# Output of a DFT surrogate (not simulated directly)

Calculations on largely disordered Sc3V on top of Al2O3, with 4.5 O/nm² at the interface with ML-DFT (r2SCAN) (remark: a learned potential made the glass) yield a work per unit area to separate the interface without relaxation of 3.62 J/m^2. Calculations on largely disordered BeHf on amorphous Al2O3 with 2 O/nm² between them with ML-DFT (r2SCAN) (remark: a learned potential made the glass) yield a work per unit area to separate the interface without relaxation of 3.71 J/m^2. With ML-DFT (r2SCAN), we obtain for Ir3Sc on top of HfSiO4 (remark: a learned potential made the glass) a work per unit area to separate the interface without relaxation of 2.07 J/m^2. With ML-DFT (r2SCAN), we obtain for crystalline MoNbC2 on top of ZrO2 (remark: a learned potential made the glass) a work per unit area to separate the interface without relaxation of 1.45 J/m^2. Calculations on largely disordered Al3Pt on amorphous Al2O3 with 7 O/nm² between them with ML-DFT (r2SCAN) (remark: a learned potential made the glass) yield a work per unit area to separate the interface without relaxation of 2.87 J/m^2. Calculations on TaY on top of ZrO2 with ML-DFT (r2SCAN) (remark: a learned potential made the glass) yield a work per unit area to separate the interface without relaxation of 4.16 J/m^2. Calculations on Sc3Mo on amorphous HfSiO4 with 7 O/nm² between them with ML-DFT (r2SCAN) (remark: a learned potential made the glass) yield a work per unit area to separate the interface without relaxation of 2.53 J/m^2. With ML-DFT (r2SCAN), we obtain for crystalline Zr3Nb on top of ZrO2 (remark: a learned potential made the glass) a work per unit area to separate the interface without relaxation of 4.27 J/m^2. Calculations on Hf3Ru on amorphous HfO2 with 7 O/nm² between them with ML-DFT (r2SCAN) (remark: a learned potential made the glass) yield a work per unit area to separate the interface without relaxation of 3.58 J/m^2. With ML-DFT (r2SCAN), we obtain for crystalline V3AlN4 on top of ZrO2, with 7 O/nm² at the interface (remark: a learned potential made the glass) a work per unit area to separate the interface without relaxation of 4.46 J/m^2. With ML-DFT (r2SCAN), we obtain for Os3In on top of SiO2 (remark: a learned potential made the glass) a work per unit area to separate the interface without relaxation of 0.25 J/m^2. Calculations on crystalline Mo3Ni on top of HfO2, with 7 O/nm² at the interface with ML-DFT (r2SCAN) (remark: a learned potential made the glass) yield a work per unit area to separate the interface without relaxation of 2.53 J/m^2.